Estimates, from a fitted model

For each compound: ML-estimated bulk modulus K [GPa]; ML-estimated thermal conductivity λ [W/(cm K)]
Li2Ge3O7: 103 0.059
Ag3Sb3Rh2S9: 54 0.0061
ZnCr$_{1.37}$Fe$_{0.63}$O$_4$: 188 0.063
LiLaSb$_2$: 54 0.15
CaBa$_2$Br$_6$: 26.0 0.0064
Fe$_2$MgSe$_3$: 42.8 0.027
Os$_3$AgSr$_3$CsO$_{10}$: 113 0.015
Ta$_5$Ge$_2$Te$_2$: 81 0.053
CdLi$_4$S$_3$: 42.0 0.047
Hf$_6$Zn$_{1.7}$Sn$_{5.3}$ (R$\bar{3}$m, rhombohedral): 110 0.11
MnCoO2: 158 0.065
Ca10As6O25: 87 0.030
Ni$_3$As$_2$Se$_3$O$_{17}$: 74 0.039
Co$_{29}$Sr$_3$Si$_4$O$_{10}$: 160 0.053
Mn(FeAs3)4: 117 0.037
Cr2GeO: 127 0.066